Estimates, from a fitted model

Columns: ML-estimated bulk modulus [GPa]; ML-estimated enthalpy of formation [eV per atom]; ML-estimated hardness [GPa]; ML-estimated Debye temperature [K]; ML-estimated elastic modulus E [GPa]
SiB5H11C3, 15 -0.19 2.3 370 21.2
Ni(SbS₂)₂, 34 -0.37 1.4 220 41.3
Bi₃Te₄, 34 -0.16 1.1 160 46.9
La₂AlPd₂, 69 -0.81 4.4 210 72
Ba₀.₉₂Ni₄Sb₅.₂₄Sn₆.₇₆, 80 -0.32 4.7 260 110
In₀.₈Ga₀.₂CuC₄N₄, 35 0.30 1.7 170 14.2
SmPr, 34 -0.07 0.56 160 44.6
CuLiO2, 70 -1.30 4.6 460 112
KZnF₄, 41 -2.45 1.9 310 46.2
Na₃Ba₂NbN₄, 58 -0.81 4.1 310 78
MgAl₂Se₄, 44 -1.24 2.6 270 58
NCl3, 6.8 0.09 0.53 160 11.4
YbSi2, 80 -0.55 4.5 360 127
KZrO3 (space group Pm-3m), 140 -2.97 6.9 560 204
Mn₂P₃, 120 -0.45 10 580 236
Ni₂SeO₄, 120 -1.16 5.6 460 141
Sm₂Mn₃S₉, 62 -1.30 3.3 300 81
Se₀.₀₄S₀.₉₆, 10 -0.02 0.57 180 15.7
SmNiP, 120 -1.25 5.8 340 151
YPd2B2O, 180 -1.21 12 380 185
Nd₀.₉₇Pr₀.₀₃CoO₂.₉₈₅ (space group Pnma), 170 -2.59 12 470 226
YGe₃Rh, 100 -0.73 3.3 300 117
ZrSe, 120 -1.45 4.6 350 164
Zr₂C, 140 -0.82 7.8 400 162